Estimates for ideal, clean interfaces

- TiAl3-type NbGa3(112)/orthorhombic ZnSiN2(010) stack: ML-predicted r2SCAN+rVV10 (remark: this method failed a lab check: work of separation) work of separation 2.04 J/m^2
- RhSi(001) (FeSi type)/La(111) interface: ML-predicted r2SCAN+rVV10 (remark: this method has passed no lab check, and failed one on pairs that react) work of separation 3.02 J/m^2